amorphous Al59Nb34Hf7 oxide
functional: ML-r²SCAN+rVV10
remark: a learned potential made the glass
elastic modulus (E): 125 GPa

amorphous Cu57Si43 oxide
functional: ML-r²SCAN+rVV10
remark: a learned potential made the glass
elastic modulus (E): 65 GPa

amorphous aluminum magnesium zirconium oxide (Mg/(Al+Mg+Zr) = 0.29, Zr/(Al+Mg+Zr) = 0.25)
functional: ML-r²SCAN+rVV10
remark: a learned potential made the glass
elastic modulus (E): 137 GPa

a-As2SbSe2
functional: ML-r²SCAN+rVV10
remark: a learned potential made the glass
elastic modulus (E): 19.9 GPa

amorphous zinc germanium tungsten oxide (Ge/(Zn+Ge+W) = 0.27, W/(Zn+Ge+W) = 0.16)
functional: ML-r²SCAN+rVV10
remark: a learned potential made the glass
elastic modulus (E): 70 GPa

a-Se-Cr-S-P (19 at.% Cr, 10 at.% S and 9 at.% P, balance Se)
functional: ML-r²SCAN+rVV10
remark: a learned potential made the glass
elastic modulus (E): 21.6 GPa

amorphous Ni52Ta38Si10
functional: ML-DFT-r2SCAN
remark: a learned potential made the glass; the modulus is about 15% above a fully relaxed glass's
elastic modulus (E): 159 GPa

amorphous lanthanum barium oxide (Ba/(La+Ba) = 0.41)
functional: ML-r²SCAN+rVV10
remark: a learned potential made the glass
elastic modulus (E): 51.8 GPa

amorphous Fe75B11Nb14
functional: ML-DFT-r2SCAN
remark: a learned potential made the glass; the modulus is about 15% above a fully relaxed glass's
elastic modulus (E): 149 GPa

amorphous germanium tin aluminum oxide (Sn/(Ge+Sn+Al) = 0.29, Al/(Ge+Sn+Al) = 0.11)
functional: ML-r²SCAN+rVV10
remark: a learned potential made the glass
elastic modulus (E): 77 GPa

amorphous Si46Al43Zr11 oxide
functional: ML-r²SCAN+rVV10
remark: a learned potential made the glass
elastic modulus (E): 94 GPa

a-Bi-Sb-Se (38 at.% Sb and 10 at.% Se, balance Bi)
functional: ML-r²SCAN+rVV10
remark: a learned potential made the glass
elastic modulus (E): 29.9 GPa

amorphous Co64Ta25Al11 oxide
functional: ML-r²SCAN+rVV10
remark: a learned potential made the glass
elastic modulus (E): 103 GPa

amorphous Ta71Se29 oxide
functional: ML-r²SCAN+rVV10
remark: a learned potential made the glass
elastic modulus (E): 76 GPa

amorphous Ni36In24Mg24Zn16 oxide
functional: ML-r²SCAN+rVV10
remark: a learned potential made the glass
elastic modulus (E): 106 GPa

Cu-Ti metallic glass (49 at.% Ti, balance Cu)
functional: ML-DFT-r2SCAN
remark: a learned potential made the glass; the modulus is about 15% above a fully relaxed glass's
elastic modulus (E): 95 GPa

amorphous Ge72Ta28 oxide
functional: ML-r²SCAN+rVV10
remark: a learned potential made the glass
elastic modulus (E): 60 GPa

a-Ta-N (43 at.% N, balance Ta, mass density 2.775 g cm⁻³)
functional: ML-r²SCAN+rVV10
remark: a learned potential made the glass
elastic modulus (E): 318 GPa

Bi4P metallic glass
functional: ML-r²SCAN+rVV10
remark: a learned potential made the glass
elastic modulus (E): 28.7 GPa

amorphous silicon zirconium tantalum oxide (Zr/(Si+Zr+Ta) = 0.28, Ta/(Si+Zr+Ta) = 0.2)
functional: ML-r²SCAN+rVV10
remark: a learned potential made the glass
elastic modulus (E): 76 GPa

amorphous hafnium boron oxide (B/(Hf+B) = 0.34)
functional: ML-r²SCAN+rVV10
remark: a learned potential made the glass
elastic modulus (E): 121 GPa

amorphous Hf55La45 oxide
functional: ML-r²SCAN+rVV10
remark: a learned potential made the glass
elastic modulus (E): 108 GPa

amorphous Sn84Zn9Al7 oxide
functional: ML-r²SCAN+rVV10
remark: a learned potential made the glass
elastic modulus (E): 129 GPa

a-H-Ni-Si-N (29 at.% Ni, 19 at.% Si and 14 at.% N, balance H, mass density 1.978 g cm⁻³)
functional: ML-r²SCAN+rVV10
remark: a learned potential made the glass
elastic modulus (E): 84 GPa